According to ML-r2SCAN+rVV10, the (10-14) surface of GdTlPo2 [R-3m] has a valence band maximum below the vacuum level of 4.25 eV.
At the ML-r²SCAN level, the BaO4S (011) surface [P2_1/c, No. 14] shows a valence band maximum below the vacuum level of 6.90 eV.
At the ML-r2SCAN+rVV10 level, the Ba3PtS6Zr (010) surface [Cc, No. 9] shows a valence band maximum below the vacuum level of 3.70 eV.
At the ML-r²SCAN level, the Al11CsF2O16 (001) surface [P1, No. 1] shows a valence band maximum below the vacuum level of 5.11 eV.
At the ML-r2SCAN+rVV10 level, the (131) surface of AgZnGaSe3 [Cm] shows a valence band maximum below the vacuum level of 5.78 eV.
According to ML-r²SCAN, the BLaO3 (001) surface [Pnma, No. 62] has a valence band maximum below the vacuum level of 5.38 eV.
According to ML-r2SCAN+rVV10, the Cl6Na3Rh (0001) surface [P-6m2, No. 187] has a valence band maximum below the vacuum level of 6.65 eV.
According to ML-r2SCAN+rVV10, the Cs5I6K (001) surface [C2/m, No. 12] has a valence band maximum below the vacuum level of 5.49 eV.